Estimates for ideal, clean interfaces

Calculations on the hexagonal Zr(0001)/cubic PtP₂(110) interface with surrogate r2SCAN+rVV10 (remark: this method failed a lab check: work of separation) yield a work of separation of 4.14 J/m². Calculations on the cubic BaF₂(111)/rhombohedral BiFeO₃(112̄0) interface with surrogate r2SCAN+rVV10 yield a work of separation of 0.8 J/m². With surrogate r2SCAN+rVV10, we obtain for the hexagonal V₂AlC(0001)/tetragonal Ta₂Si(211) interface a work of separation of 5.17 J/m². Calculations on the antifluorite Mg₂Si(111)/rhombohedral RbSmSe₂(0001) interface with surrogate r2SCAN+rVV10 yield a work of separation of 0.24 J/m². With surrogate r2SCAN+rVV10, we obtain for the bcc Mo(110)/orthorhombic Bi₂SiO₅(110) interface (remark: this method failed a lab check: work of separation) a work of separation of 2.19 J/m². With surrogate r2SCAN+rVV10, we obtain for Fm-3m La(110) on P-6m2 MoC(10-10) a work of separation of 3.61 J/m². Calculations on NiAl(110)/anti-rutile-type Ti₂N(101) with surrogate r2SCAN+rVV10 (remark: this method has passed no lab check, and failed one on pairs that react) yield a work of separation of 2.76 J/m². With surrogate r2SCAN+rVV10, we obtain for Pm-3m ScAl3(110) on P63/mmc NiAs(10-10) a work of separation of 2.41 J/m².